Estimated by a model fitted to DFT

Formula  Space group  Case  Functional  Remark  Result
3C-GaP  -  Na on Ga's site next to interstitial Na  ML-predicted HSE06  -  energy lowering upon pairing, Na_Ga(-1) + Na_i(+1) → Na_Ga–Na_i(0) 0.76 eV
crystalline InGaZnO4, with Ga and Zn ordered in rows  -  nearest-neighbour pair of substitutional Ga on the Zn site and Nb occupying one Zn site  ML-HSE06  -  binding energy of the neutral pair -0.29 eV
silicon-I  -  vanadium interstitial defect complexed with substitutional phosphorus  ML-predicted HSE  shallow levels aren't counted  trap depth E$_c$ − E$_t$ (2+/+) 0.65 eV
Y3Al5O12  Ia-3d  W(i) in charge state +3, garnet  ML-predicted HSE06  -  hopping barrier for long-range diffusion 1.54 eV